Neural-network predictions for possibly hypothetical materials:

Calculations on Li7Nb2O8 in P-1 with ML-r2SCAN yield a hole mass of 4.8 m_e. With ML-r2SCAN, we obtain for a WUO6(10-11) slab in R-3 an ionization potential of 8.03 eV. Calculations on Zr3Ga9Si12As16Pd4 in P2_1/m with ML-r2SCAN yield a bulk modulus of 91 GPa. Calculations on the junction between InxGa1−xAs (x = 0.75) and In0.3125Al0.6875As0.75P0.25, strained to GaAs (001) with ML-HSE06 + spin-orbit coupling (remark: this method failed a lab check) yield an electron barrier from the first layer into the second of 0.75 eV. Calculations on the junction between CdxZn1−xO (x = 0.125) and GaN, strained to AlN (0001) with ML-HSE06 + spin-orbit coupling (remark: this method failed a lab check) yield a hole barrier from the first layer into the second of 0.21 eV. With an ML model of a dielectric-dependent hybrid + spin-orbit coupling, we obtain for the junction between SrGeO3 and LaGaxSc1−xO3 (x = 0.5), strained to SrTiO3 (001) (remark: this method failed a lab check) an electron barrier from the first layer into the second of 3.95 eV. Calculations on LuYMgSnO6 in Pc with ML-r2SCAN yield a static permittivity of 17.2. With an ML model of a dielectric-dependent hybrid + spin-orbit coupling, we obtain for the junction between KTaxNb1−xO3 (x = 0.25) and LaAlxSc1−xO3 (x = 0.5), strained to LaInO3 (001) (remark: this method failed a lab check) a hole barrier from the first layer into the second of 0.27 eV. With ML-r2SCAN, we obtain for Al0.44Mg0.36La0.2O1.32 glass (remark: a learned potential made the glass) a static dielectric constant of 12.6. With ML-r2SCAN, we obtain for 65.5ZnO·17.5SnO2·8.8B2O3·8.2Ga2O3 glass (remark: a learned potential made the glass) a static dielectric constant of 12.0. Calculations on Cu(001) on CaTiO3(100) (orthorhombic perovskite structure) with ML-r²SCAN+rVV10 (remark: this method failed a lab check) yield a work of separation of 1.05 J/m². Calculations on B32H28MnO10 in P-1 with ML-r²SCAN+rVV10 yield a shear modulus of 7.7 GPa.